Surrogate-model predictions

Within surrogate HSE06, Be on Al's site next to Y on Al's site in rhombohedral LaAlO3 (remark: shallow levels aren't counted) is found to have a CBM-referenced depth of ε(+2/+1) of 5.04 eV.
Within surrogate HSE06, W on Zr's site next to interstitial Na in baddeleyite (ZrO2) is found to have a reaction energy gain for W_Zr(-1) + Na_i(-1) → W_Zr–Na_i(-2) of 0.54 eV.
The +1 state of Br on O moving with a neighbouring V_O in HfO2 [Pca21] (polar orthorhombic) was studied in ML-predicted r2SCAN, where its rate-limiting migration barrier equals 2.94 eV.
Within ML-estimated HSE06, a V_Ge vacancy paired with a Li_i interstitial in rutile GeO2 (remark: shallow levels aren't counted) is found to have a 0/-2 ionization level above the VBM of 1.27 eV.
Within surrogate HSE06, a complex of Cd in place of one Si atom and substitutional P on the Si sublattice in α-quartz SiO2 [P3221] is found to have a complex binding energy with E_F at the conduction band's bottom of -0.29 eV.
A nearest-neighbor pair of Li substituting for Mg and Hf at a Mg site in MgO [Fm-3m] was studied in ML-estimated HSE06 (remark: shallow levels aren't counted), where its +1/0 charge-state transition energy above the VBM equals 5.72 eV.
Within ML-predicted HSE06, the N-on-Si substitution paired with one F atom in place of a host Si atom at nearest-neighbour distance in diamond cubic Si [Fd-3m] is found to have a binding energy in the neutral charge state of 3.06 eV.
Be replacing a C atom paired with a Bi atom occupying a C site in diamond was studied in ML-predicted HSE06, where its reaction energy gain for Be_C(-2) + Bi_C(+1) → Be_C–Bi_C(-1) equals 3.51 eV.
A single Na atom replacing W paired with an interstitial Li atom at nearest-neighbour distance in bulk 2H-WS2 was studied in ML-estimated HSE06 (remark: shallow levels aren't counted), where its depth of the -1/-2 level below the CBM equals 1.03 eV.
Within surrogate HSE06, C on Al's site next to interstitial vanadium (V, which isn't a vacancy) in theta-Al2O3 [C2/m] is found to have a binding energy of the complex (> 0 is attractive) for neutral pair from neutral constituents of 3.83 eV.
Within estimated HSE06, niobium replacing an aluminum atom beside magnesium in place of one aluminum atom in wurtzite AlN [P63mc] (remark: shallow levels aren't counted) is found to have a (+1/0) level measured from the valence band maximum of 3.49 eV.
Within estimated HSE06, a complex of a copper interstitial and interstitial nitrogen in 3C-SiC [F-43m] (remark: shallow levels aren't counted) is found to have a +2/+1 level below the conduction band minimum of 1.87 eV.
The Si vacancy with the Ge-on-Si substitution as its nearest neighbour in zinc-blende SiGe [F-43m] (an ordered alloy) was studied in ML-HSE06, where its complex binding energy for total charge -2 equals 0.19 eV.
The nearest-neighbour pair of the Se_O substitutional defect and In at a site normally held by Sn in rutile SnO2 was studied in estimated HSE06 (remark: shallow levels aren't counted), where its position of the +1/-1 level above the VBM equals 1.55 eV.
Within ML-HSE06, the first-neighbour pair formed by the Ge_In substitutional defect and Be occupying one In site in bixbyite In2O3 (remark: shallow levels aren't counted) is found to have a (+1/0) level measured from the valence band maximum of 0.96 eV.
Within ML-estimated HSE06, a complex of an O_Be substitution and silicon on the beryllium site in wurtzite BeO is found to have a binding energy associated with O_Be(-1) + Si_Be(+2) → O_Be–Si_Be(+1) of 2.25 eV.
Interstitial B [-1] in ZnO (wurtzite) was studied in surrogate HSE06, where its diffusion barrier equals 1.44 eV.
P on Zn's site next to Zn on Ga's site in crystalline InGaZnO4, with Ga and Zn ordered in rows was studied in ML-HSE06, where its binding energy for E_F pinned at the conduction band's bottom equals 0.55 eV.
Y on the Ga sublattice with the Ta_Ga substitutional defect as its nearest neighbour in wurtzite GaN was studied in surrogate HSE06 (remark: shallow levels aren't counted), where its transition level above valence band (+2/+1) equals 2.48 eV.
A complex of Lu at a Hf site and a S atom occupying an O site in Hf0.5Zr0.5O2 in hafnia's polar orthorhombic form, with Hf and Zr in alternate (001) planes was studied in surrogate HSE06 (remark: shallow levels aren't counted), where its CBM-referenced depth of ε(+3/+1) equals 3.86 eV.
Within ML-estimated HSE06, the Hf_Ga-V_Ga complex in zinc-blende GaP is found to have a binding energy for all-neutral constituents of 2.34 eV.
Within ML-estimated HSE06, a Ni atom at an interstitial site beside a C interstitial in zinc-blende InP is found to have a complex binding energy with E_F at the conduction band's bottom of 0.77 eV.
Within ML-HSE06, indium in place of one boron atom paired with a vacant boron site in hexagonal BN is found to have a stabilization energy of the pair in In_B(0) + v_B(-1) → In_B–v_B(-1) of 2.45 eV.
Interstitially diffusing Cu [0] in Y2O3 [Ia-3] (bixbyite) was studied in ML-predicted r2SCAN, where its long-range migration barrier equals 0.67 eV.